ML estimates for known or invented materials.

ML-PBE0 run on lanthanum oxide La2O3 [P-3m1], substitutional zirconium on the lanthanum site (remark: further charges may be stable) finished: (+/0) charge transition level above the VBM = 5.0 eV
ML-r2SCAN+rVV10 run on body-centered cubic Ta(110)/tetragonal Sr4As2O(001) stack, lattice match 2 (remark: this method failed a lab check) finished: ideal work of separation (W_sep) = 1.3 J/m2
ML-r2SCAN+rVV10 run on glassy GeTeSeS (atomic ratio Ge:Te:Se:S = 31:19:22:28) (remark: a learned potential made the glass) finished: elastic modulus (E) = 18 GPa
ML-r2SCAN+rVV10 run on film of Sr(111) on TiSi-terminated Ti5Si3(0001) (remark: this method failed a lab check) finished: separation work = 1.7 J/m2
ML-r2SCAN+rVV10 run on W(110) on Li2CO3(001) (zabuyelite structure) (remark: this method failed a lab check) finished: separation work = 0.5 J/m2
ML-r2SCAN run on Te3O2 [R-3c], (11-23) facet finished: vacuum work function = 4.6 eV
ML-r2SCAN+U run on strontium vanadium nickel oxide SrV8Ni6O26 [P222], (001) facet, from the bulk band edges finished: ionization potential (IP) = 6.0 eV
ML-r2SCAN+rVV10 run on C13H18N2O3Sn [P-1] finished: electron band mass = 6 m_0
ML-r2SCAN run on SiO2/HfO2 (amorphous, dipole layer: Ta oxide) (remark: a learned potential made the glass; this method failed a lab check; the HfO2 is largely crystalline) finished: Vth shift = -0.22 V
ML-r2SCAN+rVV10 run on Sc12Te3As4S9 [C2221] finished: estimated electronic band gap = 0.1 eV
ML-r2SCAN+D3 run on amorphous As24Ge22Si12Te37Se5 (remark: a learned potential made the glass) finished: formation energy E_f = 0.1 eV atom⁻¹
ML-r2SCAN run on ThInGeSb [P21/m], (001) surface finished: specific surface energy = 0.6 J/m2
ML-r2SCAN run on TiRuPtCu [Pmmm] finished: plasma frequency = 4.3 eV
ML-r2SCAN+rVV10 run on amorphous S78B22 oxide (remark: a learned potential made the glass) finished: elastic modulus (E) = 42 GPa
an ML model of a dielectric-dependent hybrid + spin-orbit coupling run on interface of NaNbO3 with Pb0.5Ba0.5TiO3, coherently strained to (001)-oriented Y0.5Bi0.5Al0.25Sc0.75O3 (remark: this method failed a lab check) finished: CBM of the second layer relative to the first layer = 0.1 eV
ML-r2SCAN+rVV10 with HSE06 band edges run on Fm-3m Pt(100) on P63/mmc CaIn2P2(10-12), fit 4 (remark: this method failed a lab check) finished: n-SBH = 1.1 eV
ML-r2SCAN run on intermetallic Sc2Pd5Bi [I4/mmm] finished: E_form = -0.7 eV atom⁻¹
ML-HSE06 run on strontium tin oxide Sr2SnO4 [Pmc2_1] finished: estimated electronic band gap = 4.3 eV
ML-r2SCAN+rVV10 run on cubic SiC2N4(111)/rhombohedral Th3N4(0001) stack (remark: this method failed a lab check) finished: ideal work of separation (W_sep) = 1.4 J/m2
ML-r2SCAN+rVV10 with HSE06 band edges run on 3C-Ag(111)/tetragonal Si3Ge(210) [diamond structure (310)] interface (remark: this method failed a lab check) finished: n-SBH = 0.5 eV
ML-r2SCAN with hybrid band edges run on Hf0.9Y0.1O1.67N0.19 on GaN (remark: a learned potential made the glass; this method failed a lab check) finished: conduction-edge offset (barrier for electrons) = 1.6 eV
ML-r2SCAN run on Tm/InAlP2(110) interface finished: interface energy = -3.0 J/m2
ML-r2SCAN+rVV10 run on film of Au(001) on Zr-terminated CaZrO3(010) (remark: this method failed a lab check) finished: separation work = 1.1 J/m2
ML-r2SCAN+rVV10 run on CdInPS [R3m] finished: κL (avg., isotopically pure, 300 K, r2SCAN-BTE) = 18 W m-1 K-1
ML-r2SCAN run on a-SiO2/a-HfO2 interface with Ca–U oxide interlayer (cation ratio 50:50) (remark: a learned potential made the glass; this method failed a lab check; the HfO2 is largely crystalline) finished: Vth shift = -0.38 V
ML-r2SCAN run on BaB2O4 [C2/c], (001) facet, from the bulk band edges finished: ionization potential (IP) = 6.0 eV
ML-r2SCAN+rVV10 run on SiO2(001) [P4_12_12]/orthorhombic Si2CN4(100) stack (remark: this method failed a lab check) finished: ideal work of separation (W_sep) = 2.3 J/m2
ML-r2SCAN with HSE06 band edges run on sodium aluminum tungsten oxide NaAlW2O8 [P4/mnc], substitutional iron on the sodium site, in the growth environment that most promotes this defect (remark: further charges may be stable) finished: energy of defect formation with the Fermi level at the gap centre = 0.8 eV
ML-r2SCAN run on NaCaO13C [P-3] finished: electronic part of the relative permittivity at the r²SCAN level = 3.2
ML-r2SCAN+rVV10 with HSE06 band edges run on cubic TiN(100)/hexagonal LaSeF(10-10) interface (remark: this method failed a lab check) finished: n-SBH = 0.0 eV
ML-r2SCAN+rVV10 with HSE06 band edges run on Cm ScAl3N4(010) [wurtzite (11-20)] on Cccm SrGa2Te4(010) finished: VBM of the film relative to the substrate = -1.5 eV
ML-r2SCAN+rVV10 run on Os(0001) on Li2O(111) (antifluorite structure) (remark: this method failed a lab check) finished: separation work = 0.7 J/m2